Estimated by a model fitted to DFT

At the ML-estimated r2SCAN level, Ta_{i} migration in diamond-cubic Si (space group Fd-3m) (charge state +2) shows a migration barrier of 2.19 eV.